Approximate values from a learned model for possibly hypothetical materials:

compound; method; remark; result
tetragonal AlGaAs2 (112) [zincblende (110)]/tetragonal Sr4As2O (001) junction, lattice match 2; ML-r²SCAN+rVV10 with HSE06 band edges; -; valence band discontinuity ΔEv (positive if higher in AlGaAs2) -0.25 eV
cubic InP (110)/PrSeF (001) [P4/nmm] junction; ML-r²SCAN+rVV10 with HSE06 band edges; 4f levels left out; valence band discontinuity ΔEv (positive if higher in InP) 0.91 eV
Pnma Bi2S3(100) on F-43m BeS(110); ML-r²SCAN+rVV10 with HSE06 band edges; -; valence band discontinuity ΔEv (positive if higher in Bi2S3) 0.16 eV
cubic SrO (100)/orthorhombic GeSe (100) junction; ML-r²SCAN+rVV10 with HSE06 band edges; -; valence band discontinuity ΔEv (positive if higher in SrO) -1.92 eV
orthorhombic MgGeN2 (010)/orthorhombic ZrO2 (110) junction; ML-r²SCAN+rVV10 with HSE06 band edges; -; valence band discontinuity ΔEv (positive if higher in MgGeN2) 1.47 eV
rhombohedral SrCN2 (01-12)/rhombohedral NaNO3 (0001) junction; ML-r²SCAN+rVV10 with HSE06 band edges; -; valence band discontinuity ΔEv (positive if higher in SrCN2) 2.69 eV
Fmmm Rb2P3(001) on R-3m Ba2PCl(0001); ML-r²SCAN+rVV10 with HSE06 band edges; -; valence band discontinuity ΔEv (positive if higher in Rb2P3) 1.26 eV
tetragonal AlInP2 (100) [zincblende (110)]/orthorhombic BaGeO3 (001) junction; ML-r²SCAN+rVV10 with HSE06 band edges; -; valence band discontinuity ΔEv (positive if higher in AlInP2) 3.08 eV
orthorhombic MgB4 (001)/cubic GaAs (111)A junction, lattice match 2; ML-r²SCAN+rVV10 with HSE06 band edges; -; valence band discontinuity ΔEv (positive if higher in MgB4) 0.79 eV
cubic IrAs3 (110)/monoclinic As2Se3 (010) junction; ML-r²SCAN+rVV10 with HSE06 band edges; -; valence band discontinuity ΔEv (positive if higher in IrAs3) 1.30 eV
F-43m SiC(110) on R-3m CaCN2(01-12); ML-r²SCAN+rVV10 with HSE06 band edges; -; valence band discontinuity ΔEv (positive if higher in SiC) 1.28 eV
hexagonal InN (11-20)/cubic AlP (111)A junction, lattice match 3; ML-r²SCAN+rVV10 with HSE06 band edges; -; valence band discontinuity ΔEv (positive if higher in InN) -0.33 eV
tetragonal YVO4 (110)/orthorhombic BaCu4S3 (011) junction; ML-r²SCAN+rVV10 with HSE06 band edges; -; valence band discontinuity ΔEv (positive if higher in YVO4) -3.63 eV
rhombohedral MgTiO3 (10-14)/orthorhombic SnS (100) junction; ML-r²SCAN+rVV10 with HSE06 band edges; -; valence band discontinuity ΔEv (positive if higher in MgTiO3) -3.69 eV
P-4m2 InGaP2(112) [zincblende (110)] on Pa-3 RuTe2(100), fit 2; ML-r²SCAN+rVV10 with HSE06 band edges; -; valence band discontinuity ΔEv (positive if higher in InGaP2) 0.38 eV
cubic CdSe (110)/cubic TbNiSb (110) junction; ML-r²SCAN+rVV10 with HSE06 band edges; 4f levels left out; valence band discontinuity ΔEv (positive if higher in CdSe) -1.49 eV
tetragonal Ga2AsP (112) [zincblende (110)]/cubic GaAs (100) junction, lattice match 4; ML-r²SCAN+rVV10 with HSE06 band edges; -; valence band discontinuity ΔEv (positive if higher in Ga2AsP) -0.18 eV
I4/mmm Sr4As2O(101) on Pmc21 ScAlN2(100) [wurtzite (11-20)]; ML-r²SCAN+rVV10 with HSE06 band edges; -; valence band discontinuity ΔEv (positive if higher in Sr4As2O) 1.26 eV
cubic CdS (110)/orthorhombic GeAsSe (001) junction; ML-r²SCAN+rVV10 with HSE06 band edges; -; valence band discontinuity ΔEv (positive if higher in CdS) -0.32 eV
Pnma YScO3(001) on Pnma ScAlO3(001), fit 2; ML-r²SCAN+rVV10 with HSE06 band edges; -; valence band discontinuity ΔEv (positive if higher in YScO3) 0.18 eV
monoclinic BiSe2 (10-1)/trigonal SnSe2 (0001) junction; ML-r²SCAN+rVV10 with HSE06 band edges; -; valence band discontinuity ΔEv (positive if higher in BiSe2) 0.84 eV
cubic KCl (100)/SnSe (100) [Pnma] junction; ML-r²SCAN+rVV10 with HSE06 band edges; -; valence band discontinuity ΔEv (positive if higher in KCl) -2.78 eV
cubic GaSb (110)/orthorhombic PdF4 (100) junction, lattice match 2; ML-r²SCAN+rVV10 with HSE06 band edges; -; valence band discontinuity ΔEv (positive if higher in GaSb) 2.10 eV
P-4m2 Si3Ge(110) [diamond structure (100)] on P42/mnm SnO2(101); ML-r²SCAN+rVV10 with HSE06 band edges; -; valence band discontinuity ΔEv (positive if higher in Si3Ge) 2.86 eV